# Learned estimates of DFT results for materials that may not exist (not first-principles results)

ML-r2SCAN+rVV10 with HSE06 band edges predicts that trigonal MgI2(0001) contacted by CsCl-type PrCd(110) (remark: this method failed a lab check; 4f levels left out) has an electron barrier of 0.33 eV. ML-r2SCAN+rVV10 predicts that a Fe(110)/orthorhombic perovskite-structured YAlO3(100) stack (remark: this method failed a lab check) has a work of separation of 1.74 J/m². ML-r2SCAN gives Sc5Pd4Si6 (Immm) a mean linear thermal expansion at 300 K of 10.2 ppm/K. ML-r2SCAN+rVV10 with HSE06 band edges predicts that cubic CsCl(110)/cubic AlP(110) has a valence offset (film less substrate) of -2.54 eV.